# Predictions of a model fitted to DFT for known or invented materials

a film of cubic CdS(110) on marcasite-type OsSb$_2$(010) was studied in ML-r2SCAN+rVV10 with HSE06 band edges, where its valence band offset of the film with respect to the substrate equals -1.0 eV.

Within ML-r2SCAN+rVV10 with HSE06 band edges, a film of zinc-blende ZnTe(110) on monoclinic GeS$_2$(001) is found to have a valence band offset of the film with respect to the substrate of 1.9 eV.

a film of tetragonal CdZnTe$_2$(100) [zincblende (110)] on δ-ZnCl$_2$(010) was studied in ML-r2SCAN+rVV10 with HSE06 band edges, where its valence band offset of the film with respect to the substrate equals 2.9 eV.

a film of cubic ZnGa$_2$O$_4$(100) on C-type Pr$_2$O$_3$(110) was studied in ML-r2SCAN+rVV10 with HSE06 band edges (remark: 4f levels left out), where its valence band offset of the film with respect to the substrate equals -1.0 eV.

a film of cubic BaO(100) on orthorhombic V$_2$MoO$_8$(010) was studied in ML-r2SCAN+rVV10 with HSE06 band edges, where its valence band offset of the film with respect to the substrate equals 0.9 eV.

Within ML-r2SCAN+rVV10 with HSE06 band edges, Fm-3m KCl(100) on Fm-3m Na2O(110) is found to have a valence band offset of the film with respect to the substrate of -2.8 eV.

Within ML-r2SCAN+rVV10 with HSE06 band edges, a film of orthorhombic K$_2$S$_3$(010) on cubic ZrO$_2$(110) is found to have a valence band offset of the film with respect to the substrate of 1.6 eV.

R-3 MnTiO3(0001) on P42/nmc ZrO2(101) was studied in ML-r2SCAN+rVV10 with HSE06 band edges, where its valence band offset of the film with respect to the substrate equals 2.5 eV.

Within ML-r2SCAN+rVV10 with HSE06 band edges, a film of rock-salt LiF(100) on orthorhombic BaGeO$_3$(001) is found to have a valence band offset of the film with respect to the substrate of -2.3 eV.

a film of hexagonal CaAgP(10$\bar{1}$0) on cubic Ge(100) was studied in ML-r2SCAN+rVV10 with HSE06 band edges, where its valence band offset of the film with respect to the substrate equals 0.1 eV.

a film of monoclinic MgWO$_4$(010) on trirutile ZnSb$_2$O$_6$(101) was studied in ML-r2SCAN+rVV10 with HSE06 band edges, where its valence band offset of the film with respect to the substrate equals 0.3 eV.

Within ML-r2SCAN+rVV10 with HSE06 band edges, a film of matlockite-type PbBrF(001) on hexagonal CdS(10$\bar{1}$0) is found to have a valence band offset of the film with respect to the substrate of -1.0 eV.

Within ML-r2SCAN+rVV10 with HSE06 band edges, Pm-3m Ca3BiN(100) on R3m InSe(0001) is found to have a valence band offset of the film with respect to the substrate of 1.6 eV.

a film of hexagonal Sc$_2$O$_2$S(0001) on cubic Si(100), fit 3 was studied in ML-r2SCAN+rVV10 with HSE06 band edges, where its valence band offset of the film with respect to the substrate equals -1.9 eV.

a film of tetragonal BiOCl(001) on rhombohedral Y$_6$WO$_{12}$(01$\bar{1}$2) was studied in ML-r2SCAN+rVV10 with HSE06 band edges, where its valence band offset of the film with respect to the substrate equals -1.3 eV.

Within ML-r2SCAN+rVV10 with HSE06 band edges, P4/nmm SmSF(001) on I4/mmm Ba2ZnN2(110) (remark: 4f levels left out) is found to have a valence band offset of the film with respect to the substrate of -1.8 eV.